Estimated by a model fitted to DFT

Within estimated r²SCAN+rVV10, Rh (001) bonded to rutile-type TiO2 (100) (remark: this method failed a lab check: a work of adhesion's change between two substrates) is found to have a reversible work per unit area to separate the interface into two free surfaces of 1.26 J/m^2.
Within estimated r²SCAN+rVV10, Cmmm Ta5B6(010) on Pnma Pt3Ge2(100) is found to have a work per unit area to separate the interface into two free surfaces of 4.41 J/m^2.